## (Nd,Sr)Ox-inserted amorphous SiO2/HfO2 (inserted cations: 50% Nd, 50% Sr)
ML-r²SCAN results
remark: a learned potential made the glass; this method failed a lab check; the HfO2 is largely crystalline
ΔVt: -0.931 V

## CdRbSb (P4/nmm)
ML-HSE06 results
estimated energy band gap: 0.24 eV